The following values are all machine-learning estimates of the named functional's results, rather than calculations or measurements. Some random noise has been added.

Estimated hybrid DFT (HSE06) total complex binding energy (summed formation energies of the neutral constituents minus that of the neutral cluster) for a vacancy decorated with two P and two Zn on adjacent substitutional sites in Ge: about 4.9 eV.
Estimated hybrid DFT (HSE06) puts the E_b for neutral defects (isolated defects minus complex) for the complex formed by a phosphorus-on-germanium substitution and interstitial carbon in zinc-blende Si0.5Ge0.5 (an ordered alloy) at 1.48 eV.
With the estimated hybrid DFT (HSE06) functional, the interstitial trapping energy (energy before capture minus energy after, neutral charge states throughout) for interstitial silver attached to the Ge2V cluster in diamond cubic Si (Fd-3m, cubic) works out to 4.1 eV.
Estimated hybrid DFT (HSE06) sequential binding energy (energy with which the preformed neutral cluster holds one further neutral interstitial) for the Na_i defect held at a complex of one vacancy and one Sb on adjoining lattice sites in diamond cubic silicon: about 1.97 eV.
In this work, the relaxed separation energy per unit area for a film of Sr(111) on TaN-terminated Ta2N(-12-11) with sulfur at an areal density of 4.9 nm^-2 at the interface (remark: this method has passed no lab check, and failed one on pairs that react) at the estimated r2SCAN+rVV10 level is about 1.6 J/m².
